The following values are all machine-learning estimates of the named functional's results, rather than calculations or measurements. Some random noise has been added.

For HfGeO4(001) (scheelite structure) covered first with F at 0.38 monolayer coverage and then with Ag(001) (remark: this method failed a lab check: a work of adhesion's change between two substrates), we find the estimated r2SCAN+rVV10 interfacial work of separation to be 1.1 J/m².
In the estimated r2SCAN description of the Mg-on-Ge substitution placed at the ZrGe2 (C49)-on-Ge(110) interface (remark: an idealized interface), the interface segregation energy (lowest-energy interface site minus semiconductor bulk site) is -1.52 eV.
For the defect in Ge made by adding an extra Zn atom between lattice sites to the dopant-decorated vacancy N4V, estimated HSE06 gives the interstitial binding energy (relative to the existing neutral cluster and a distant neutral interstitial, positive if bound) as about 1.9 eV.
Here the interface segregation energy (lowest-energy interface site minus semiconductor bulk site) for Pt at an interstitial site at the SiGe(001) face beneath a layer of Nb5Si3 (remark: an idealized interface) is given by estimated r2SCAN as about -2.6 eV.
The estimated r2SCAN number for the energy of segregation (dopant at the optimal interface site minus dopant in the semiconductor) of an interstitial Fe atom at the boundary between Ge(110) and a film of Lu3Si5 (remark: an idealized interface) is -3.5 eV.
According to estimated r2SCAN, the dopant segregation energy (best interface site relative to the semiconductor interior, negative if the interface is preferred) for the Zn interstitial at the boundary between Si3Ge(001) and a film of amorphous Ga2O3 (remark: an idealized interface; a learned potential made the glass) equals -2.06 eV.
Here the pair binding energy for an interstitial Zr atom directly beside an extra S atom between lattice sites in CdTe (remark: all defects neutral) is given by estimated HSE06 as 3.14 eV.
For interstitial Ta sitting between the Re film and the Si(110) surface (remark: an idealized interface), estimated r2SCAN gives the interfacial segregation energy as about -2.55 eV.
This section concerns P occupying one Te site paired with the Na_i defect at nearest-neighbour distance in CdTe, whose defect binding energy (pair and separate parts all uncharged, positive means bound) in estimated HSE06 is about 1.7 eV.
The predicted interface segregation energy (referenced to the dopant inside the semiconductor, negative if the best interface site attracts it) for an interstitial Ti atom at the junction of HfN and Si(111) (remark: an idealized interface), using estimated r2SCAN, is -0.87 eV.
Evaluating the relaxed work of separation for the W(110)/TaN(10-10) (tungsten carbide structure) interface after the addition of O at a coverage of 2/3 ML (remark: this method has passed no lab check, and failed one on pairs that react) with estimated r2SCAN+rVV10 gives about 0.6 J/m2.
In estimated HSE06, the defect-pair binding energy (all species neutral, positive for attraction) associated with Y at a site normally held by Si with Al substituting for Si as its nearest neighbour in Si is about 0.7 eV.
For interstitial H attached to the vacancy-centred AlV cluster in Si (remark: all defects neutral), the estimated HSE06 interstitial trapping energy is 2.5 eV.
